Estimated by a model fitted to DFT

Crystal & Symmetry & Case & Theory & Remark & Result \\
\hline
InGaZnO4 & P2/m & Ba on Ga's site next to Ca on Ga's site, an ordered alloy & ML-HSE & shallow levels aren't counted & (0/-) thermodynamic transition level below the conduction band edge 1.8 eV \\
rutile (titanium(IV) oxide) & - & pair made of interstitial chlorine and interstitial oxygen & surrogate HSE & shallow levels aren't counted & (2-/3-) thermodynamic transition level below the conduction band edge 0.51 eV \\